Surrogate-model predictions

crystal  symmetry  case  method  result
2H-WSe2  -  single Li interstitial immediately neighbouring substitutional P on the W site  ML-estimated HSE06  Fermi-level-dependent binding energy at mid-gap 0.64 eV
cubic Sc2O3  -  Cl-on-O substitution and the Cr_i defect on neighbouring sites  surrogate HSE06  reaction energy gain for Cl_O(0) + Cr_i(-1) → Cl_O–Cr_i(-1) 0.83 eV
4H-SiC  -  gallium at a carbon site next to a Na_i interstitial  ML-predicted HSE06  Fermi-level-dependent binding energy at mid-gap 0.83 eV
cubic diamond (C)  -  single Mn interstitial with a single Be atom replacing C as its nearest neighbour  estimated HSE06  binding energy (attraction positive) for Be_C(-2) + Mn_i(+1) → Be_C–Mn_i(-1) 3.71 eV
monoclinic HfO2  P21/c  yttrium atom occupying a hafnium site paired with an extra, interstitial iron atom  ML-predicted HSE06  energy lowering upon pairing, Y_Hf(-1) + Fe_i(+3) → Y_Hf–Fe_i(+2) 0.94 eV
hexagonal La2O3  -  nearest-neighbor pair of a Ni atom at an interstitial site and substitutional Sb on the La sublattice  surrogate HSE06  binding energy, neutral complex from neutral partners 0.78 eV
cubic GaSb  -  Zn on the Ga site beside a S_Sb substitution  ML-HSE06  binding energy (Fermi level at mid-gap) 0.51 eV
alpha-Ge  -  Be on Ge's site next to interstitial O  ML-HSE06  binding energy when E_F lies at mid-gap 0.45 eV
quartz-type GeO2  -  complex of B replacing a Ge atom and Si at a Ge site  estimated HSE06  reaction energy gain for B_Ge(0) + Si_Ge(0) → B_Ge–Si_Ge(0) 0.12 eV
monoclinic ZrO2  -  first-neighbour pair formed by Re at a site normally held by Zr and Ba on the Zr sublattice  estimated HSE06  binding energy for Ba_Zr(0) + Re_Zr(+3) → Ba_Zr–Re_Zr(+3) 0.14 eV
crystalline InGaZnO4, with Ga and Zn ordered in rows  -  Lu on the Ga site paired with a Mn_Zn substitution  ML-predicted HSE06  complex binding energy, Lu_Ga(0) + Mn_Zn(+1) → Lu_Ga–Mn_Zn(+1) 0.19 eV
theta-Al2O3  -  interstitial Cu next to interstitial H  ML-predicted HSE06  binding energy at E_F = the valence band's top -1.36 eV
beta-Ga2O3  -  nearest-neighbor pair of a Ni_i interstitial and Sn replacing a Ga atom  ML-predicted HSE06  association energy for Sn_Ga(+1) + Ni_i(0) → Sn_Ga–Ni_i(+1) 0.08 eV
h-BN  P63/mmc  nearest-neighbour pair of Y at a site normally held by B and Mg occupying one B site  estimated HSE06  association energy for Mg_B(-1) + Y_B(0) → Mg_B–Y_B(-1) 0.64 eV
anatase (TiO2)  -  Co_i interstitial beside Li in place of one Ti atom  ML-estimated HSE06  binding energy of the -1 complex 1.21 eV
wurtzite GaN  -  Sn in place of one Ga atom paired with Zr substituting for Ga  estimated HSE06  association energy for Sn_Ga(+1) + Zr_Ga(+1) + e⁻ → Sn_Ga–Zr_Ga(+1) -0.31 eV